Machine-learning estimates for materials that may not exist (not simulated directly):

ML-r²SCAN+rVV10 predicts that Zr2In2AgPdS8 in P21/m has an energy of formation of -1.06 eV/atom. ML-r²SCAN predicts that Sr₇Al₃Cu₈Pd₇ in #156 has a predicted band gap of 0.00 eV. ML-r²SCAN predicts that K₂RaNb₂O₇ in #139 has a predicted band gap of 2.00 eV. ML-r²SCAN+rVV10 with HSE06 band edges gives monolayer ZrSe2 on Cu3Au(111) (remark: this method failed a lab check) an electron barrier of 0.23 eV.